Surrogate-model predictions

{"formula": "tetragonal In (110)/monoclinic TaON (100)", "xc": "ML-predicted r²SCAN+rVV10", "remark": "this method failed a lab check: work of separation", "work of separation [J m-2]": 0.72}
{"formula": "cubic Cu (100)/rhombohedral Ba3As2O8 (01-15)", "xc": "ML-predicted r²SCAN+rVV10", "remark": "this method failed a lab check: work of separation", "work of separation [J m-2]": 0.87}